ML-r2SCAN+rVV10 gives Al and Ga on each other's sites in AlGa₃As₄ [P4̄3m, no. 215] (charge: 0) an energy to exchange two nearby atoms of 0.0 eV.
ML-r2SCAN+rVV10 predicts that N and O on each other's sites in C₃F₅NO₂SeZn [P2₁2₁2₁, no. 19] (charge: 0) has an energy to exchange two nearby atoms of 1.8 eV.
ML-r2SCAN meta-GGA predicts that Ge and Cl on each other's sites in GeClF [Pnma] (charge: 0) has an energy to exchange two nearby atoms of 2.7 eV.
ML-r2SCAN meta-GGA predicts that Ga and Zn on each other's sites in Ga₃Zn₄LaBa₂ [P4̄m2, no. 115] (charge: 0) has an energy to exchange two nearby atoms of -0.1 eV.
ML-r2SCAN meta-GGA gives Ti and Sr on each other's sites in SrTi4 [I4/mmm] (charge: 0) an energy to exchange two nearby atoms of 2.5 eV.
ML-r2SCAN meta-GGA gives P and Sn on each other's sites in SnP₃O₉ [P6̄c2, no. 188] (charge: 0) an energy to exchange two nearby atoms of 2.8 eV.
ML-r2SCAN meta-GGA predicts that Rh and K on each other's sites in KBaRhH6 [F-43m] (charge: 0) has an energy to exchange two nearby atoms of 4.7 eV.
ML-r2SCAN meta-GGA gives Sn and Nb on each other's sites in Sn₃Nb₅ [I4/mcm, no. 140] (charge: 0) an energy to exchange two nearby atoms of 2.3 eV.
ML-r2SCAN meta-GGA gives In and Ta on each other's sites in TaIn2CuNi3Pd9 [Pca21] (charge: 0) an energy to exchange two nearby atoms of 0.1 eV.
ML-r2SCAN meta-GGA predicts that F and O on each other's sites in Ni₂OF₂ [C2/m, no. 12] (charge: 0) has an energy to exchange two nearby atoms of 0.7 eV.
ML-r2SCAN meta-GGA gives Se and V on each other's sites in V₁₆PSe₁₅ [P1̄, no. 2] (charge: 0) an energy to exchange two nearby atoms of 5.9 eV.
ML-r2SCAN+U predicts that Sr and Zn on each other's sites in CoZnSr₂O₄ [Cmc2₁, no. 36] (charge: 0) has an energy to exchange two nearby atoms of 2.1 eV.
ML-r2SCAN meta-GGA predicts that In and Hf on each other's sites in In₄Hf₅ [P6₃/mcm, no. 193] (charge: 0) has an energy to exchange two nearby atoms of 1.3 eV.
ML-r2SCAN meta-GGA gives B and Si on each other's sites in LaSiBO5 [P31] (charge: 0) an energy to exchange two nearby atoms of 1.4 eV.
ML-r2SCAN meta-GGA predicts that In and Ni on each other's sites in InNi₂Sr₂ [P4/mbm, no. 127] (charge: 0) has an energy to exchange two nearby atoms of 0.9 eV.
ML-r2SCAN meta-GGA predicts that Pt and Sc on each other's sites in ScPt3 [R-3m] (charge: 0) has an energy to exchange two nearby atoms of 2.5 eV.